Estimates, from a fitted model

# ML-estimated static relative permittivity; ML-estimated compression modulus [GPa]; ML-estimated highest zone-centre phonon frequency [cm⁻¹]; ML-estimated thermal conductivity [W/(cm K)]; ML-estimated volume per atom [Å³]
K2SnBiI9 10.2 10.6 172 0.00272 43.6
SiTePbO6 19.9 117 842 0.0360 13.10
Bi0.7Ho0.3VO4 28.6 96 906 0.0161 13.71
Pr2ZnO4 23.9 129 582 0.0278 14.34
Dy3Mg2Ga3Mo3O17 13.3 153 789 0.0292 11.57
Ba2Sr3As4Si3O21 9.8 89 1034 0.0192 13.64
KHg3SbO6 11.0 63 770 0.0137 16.37
Cr3Pd5F19 5.7 44.9 615 0.0307 13.02
SnSrPdO3 14.5 113 647 0.0233 14.69
S1.98O0.02Pt 16.8 48.4 359 0.62 18.28
Eu0.97Na0.03O 28.9 109 236 0.0253 16.93
LiZnF3 9.4 79 546 0.0365 10.26
BaPr2MnO6 22.8 124 667 0.0172 14.08
YbNdO3 23.2 150 602 0.0322 14.14
ErTa6BrO16 34.6 179 917 0.0202 12.90
Ti0.94Yb0.06O2 49.4 192 844 0.0483 10.96
Na3Mg3V3As4O22 8.7 67 1039 0.0262 12.38
BiMoO4 (space group C2/c, monoclinic) 33.3 80 849 0.0211 13.68
Tb2MnZnO6 18.7 181 654 0.0221 11.23
Sr2EuNbO6 (space group I4/m) 32.6 132 767 0.0262 14.29